Surrogate-model predictions for real and hypothetical materials (not calculations)

Calculations on Hf2 Ir1 (I4/mmm) with ML-r2SCAN meta-GGA yield a Drude plasma frequency of 4.56 eV.